ML estimates:

ML-rev-vdW-DF2 run on Cs2CaTiTe5 [P21] finished: estimated electronic band gap = 0.27 eV
ML-DFT-r2SCAN run on Ag4CdFe2TiO8 [C2/m], neutral Cd vacancy, Cd-rich finished: formation energy E_f = 3.49 eV
ML-r2SCAN+rVV10 with HSE06 band edges run on Sn2O3 [R-3], S on O's site (remark: further charges may be stable) finished: (+/0) defect level above the top of the valence band = 0.10 eV
ML-HSE06+SOC run on Al₀.₁₂₅Ga₀.₈₇₅As/Ge heterostructure, strained to Si (110) (remark: this method failed a lab check) finished: conduction band offset of Ge with respect to Al₀.₁₂₅Ga₀.₈₇₅As = -0.19 eV
ML-r2SCAN+rVV10 with HSE06 band edges run on Pm-3m Ti3AlN(100) on F-43m AlP(110) (remark: this method failed a lab check) finished: Schottky barrier to the conduction band = 0.60 eV
an ML model of the study of adsorption in HSE06 (starting from r2SCAN's structures) run on B₆N(101̄4) surface [R3̄m] finished: sulfur adsorption energy calculated with the HSE06 hybrid functional = -2.26 eV
ML-DFT-r2SCAN run on Ca₃Au–a-Al₂O₃ interface, with 4.5 interfacial O atoms per nm² (remark: a learned potential made the glass) finished: unrelaxed Wad = 2.51 J/m^2
ML-r2SCAN+rVV10 run on KSb₂TlZn₂ [P3̄m1] (remark: without LO-TO splitting) finished: highest-frequency Γ mode without LO–TO splitting = 189 1/cm
ML-DFT-HSE06 run on O₆SnTi₂ [Pnma] finished: εs = 40.2
ML-DFT-HSE06 run on AuPd₂Te₃ [P3̄m1] finished: estimated electronic band gap = 0.00 eV
ML-DFT-HSE06 run on Lu3Cu3Sb4 [I-43d], (100) surface, from the bulk band edges finished: valence band maximum below the vacuum level = 4.35 eV
ML-DFT-r2SCAN run on Tl on amorphous HfSiO4 (remark: a learned potential made the glass; this method failed a lab check) finished: WF_eff = 3.98 eV
ML-DFT-r2SCAN run on Rh in Pd at 600 K finished: free energy of solute segregation to grain boundaries = -0.11 eV
ML-DFT-r2SCAN run on Be₆GeN₁₃Si₂Ta₃ [P2₁/c] finished: bulk elastic modulus = 224 GPa
ML-DFT-r2SCAN run on O₄ThZr [I4₁/a] finished: r2SCAN high-frequency relative permittivity = 4.67
ML-r2SCAN+rVV10 run on film of Ni (111) on LaInO₃ (010) (remark: this method failed a lab check) finished: work of separation = 2.31 J/m^2
ML-r2SCAN+rVV10 with HSE06 band edges run on cubic ScB₁₂ (100)/PbFCl-type CaHBr (001) contact (remark: this method failed a lab check) finished: Schottky barrier to the conduction band = 1.62 eV
ML-RPBE run on S₆Sc₃Ti(0001) surface [P6₃22] finished: CO adsorption energy (RPBE) = -0.79 eV
ML-DFT-r2SCAN run on BiTi–a-Al₂O₃ interface (remark: a learned potential made the glass) finished: unrelaxed Wad = 0.50 J/m^2
ML-r2SCAN+rVV10 with HSE06 band edges run on orthorhombic MoP₂ (010)/cubic BAs (110) contact (remark: this method failed a lab check) finished: Schottky barrier to the conduction band = 1.27 eV
ML-DFT-r2SCAN run on amorphous SiO2/HfO2 with an oxide layer of 75% Eu and 25% Ca (remark: a learned potential made the glass; this method failed a lab check; the HfO2 is largely crystalline) finished: ΔVth = -0.537 V
ML-DFT-r2SCAN run on LiNb10O18 [P21/c] finished: estimated electronic band gap = 0.00 eV
ML-DFT-r2SCAN run on CaO₄Y₂ [Fd3̄m] finished: εs = 12.9
ML-DFT-r2SCAN run on Mg2TiO3 [P63/mmc], (10-12) surface finished: valence band maximum below the vacuum level = 2.91 eV
ML-r2SCAN+U run on B₂O₃(0001) surface [R3̄c] finished: valence band maximum below the vacuum level = 7.94 eV
ML-r2SCAN+rVV10 and PBEsol run on BeSSeZn [R3m] finished: εs = 8.5
ML-DFT-HSE06 run on Li2Rh2US6 [C2/m], (010) surface, from the bulk band edges finished: valence band maximum below the vacuum level = 5.95 eV
ML-r2SCAN+rVV10 run on 57B₂O₃-30Al₂O₃-13Na₂O glass (mol%) (remark: a learned potential made the glass) finished: density (d) = 2.21 g/cc
ML-r2SCAN+U and HSE06 run on CaGe₂N₄ [P2₁/m] finished: εs = 12.2
ML-r2SCAN+rVV10 run on Ba₂Ge₃Si [Pnma] finished: ΔEf = -0.58 eV atom⁻¹
ML-DFT-r2SCAN run on crystalline Zr₃IrN₄–a-Al₂O₃ interface, with 4.5 interfacial O atoms per nm² (remark: a learned potential made the glass; this method failed a lab check) finished: WF_eff = 4.65 eV
ML-DFT-r2SCAN run on In₂Pt₃(221) surface [Pmma] finished: electron work function = 4.76 eV